{"compound": "ZrNi/O-terminated diamond(110) metal-semiconductor junction", "method": "ML-r2SCAN meta-GGA", "interfacial energy γ [J m⁻²]": -3.73}